Rough figures, taken from calculations and perturbed at random

| formula | space group | system | theory | remark | result |
|---|---|---|---|---|---|
| Sc2O3 | Ia-3 | P migration by the interstitial mechanism, bixbyite, charge -1 | approximate r2SCAN | - | Em (3D) 1.16 eV |
| zincblende GaP | F-43m | zirconium interstitial migration, net charge 0, unpaired electrons: 2 | approximate HSE06 | - | Em (3D) 1.48 eV |
| GaAs | F-43m | Co migration by the interstitial mechanism, zinc-blende, charge +1, unpaired electrons: 2 | approximate HSE06 | The search reached its limit of time before it had tried every likely hop, so a lower path is likelier than usual | Em (3D) 0.14 eV |
| hexagonal BN | P6_3/mmc | phosphorus interstitial migration, singly negative | approximate r2SCAN | - | migration energy in the (0 0 1) plane 0.22 eV |
| bulk 2H-WS2 | P6_3/mmc | titanium interstitial migration, doubly positive, unpaired electrons: 2 | approximate HSE06 | r2SCAN's barrier changed by -0.15 eV from the smaller supercell to the larger, so it may not be converged in the cell's size | migration energy in the (0 0 1) plane 0.95 eV |
| TiO2 | P42/mnm | vanadium migration by the interstitial mechanism, rutile, charge +5 | approximate r2SCAN | In r2SCAN a form with the displaced host atom further from the guest, or the host further rearranged, lies up to 0.3 eV below the lowest compact form | migration barrier along [0 0 1] 0.75 eV |
| 4H-SiC | P6_3mc | vacancy-mediated arsenic diffusion on the silicon sublattice, doubly negative, unpaired electrons: 1 | approximate r2SCAN | - | migration energy in the (0 0 1) plane 3.15 eV |
| monoclinic ZrO2 | P2_1/c | tin interstitial migration, net charge +4 | approximate r2SCAN | - | migration barrier along [1 0 1] 1.53 eV |